ML estimates for materials that may not exist:

We ran ML-r²SCAN+rVV10 with HSE06 band edges on Ni(111) on Al2SiO5(001) (andalusite structure) and found that its n-type barrier height is 3.72 eV.
When Ni (111) deposited on CdF<sub>2</sub> (111) is calculated with ML-r²SCAN+rVV10 with HSE06 band edges, the n-type barrier height is 0.55 eV.
We ran ML-r²SCAN+rVV10 with HSE06 band edges on CuZn (110) deposited on CaO (110) and found that its n-type barrier height is 2.11 eV.
We ran ML-r²SCAN+rVV10 with HSE06 band edges on Pd (111) deposited on brookite-structured TiO<sub>2</sub> (110) and found that its n-type barrier height is 0.75 eV.